Machine-learning estimates (not calculations).

At the ML-r²SCAN+rVV10 with HSE06 band edges level, Cu2GeTe3(010) on top of WSe2(0001) (remark: this method failed a lab check) shows an n-type Schottky barrier of 0.88 eV.
At the ML-r²SCAN+rVV10 with HSE06 band edges level, Cu2GeTe3(010) on top of PoO2(110) (remark: this method failed a lab check) shows an n-type Schottky barrier of 0.00 eV.